compound & symmetry & case & theory & remark & result \\
\hline
Mn3CaLi2Cl12 & No. 20 & - & ML-r²SCAN+U+rVV10 & - & predicted Eg 0.13 eV \\
LaCl2Br & Cmcm & (010) surface & ML-r²SCAN+rVV10 & - & E_surf 0.14 J m⁻² \\
single-layer PdSe2/IrTe2 interface & - & - & ML-r²SCAN+rVV10 & - & unrelaxed interfacial cleavage energy 0.33 J m⁻² \\
Im-3m Mo(111) on I23 Bi12GeO20(110) & - & - & ML-r²SCAN+rVV10 with HSE06 band edges & this method failed a lab check & barrier height ΦBn 0.98 eV \\
amorphous 80.2Nb2O5-19.8GeO2 (mol%) & - & - & ML-r²SCAN with HSE06's shift & a learned potential made the glass; this method failed a lab check & predicted Tauc gap 4.19 eV \\
AlPbIO6 & No. 149 & - & ML-r²SCAN & - & ΔHf -1.42 eV/atom \\
single-layer GaS/Pt(111) interface & - & - & ML-r²SCAN+rVV10 with HSE06 band edges & this method failed a lab check & barrier height ΦBn 1.12 eV \\
Ni(001)–Ca-terminated CaZrO3(010) interface & - & - & ML-r²SCAN+rVV10 & this method failed a lab check & separation work 1.52 J m⁻² \\
Y8As3PS4 & No. 166 & - & ML-r²SCAN & - & shear modulus μ 59 GPa \\
CaZr0.75Ti0.25O3/KNb0.25Sb0.75O3 on SrTiO3(001) & - & - & an ML model of a dielectric-dependent hybrid+SOC & this method failed a lab check & barrier height for electrons going from the first layer to the second layer -2.03 eV \\
amorphous 87.1GeO2-7.5Sc2O3-5.4SiO2 (mol%) & - & - & ML-r²SCAN & a learned potential made the glass & zero-frequency dielectric constant 7.17 \\
AlAsSb (Sb content 75%)/In0.625Ga0.375As0.5P0.5 heterojunction, pseudomorphic on In0.875Al0.125As(001) & - & - & ML-HSE06+SOC & this method failed a lab check & barrier height for electrons going from the first layer to the second layer -0.93 eV \\